Machine-learning estimates, not calculations

cubic TaN(100) grown on PdAs2(100) / ML-estimated r2SCAN+rVV10 / work of separation: 2.35 J/m²
P42/mnm MoO2(100) on P6/mmm LaCu2(0001) / ML-estimated r2SCAN+rVV10 / work of separation: 2.54 J/m²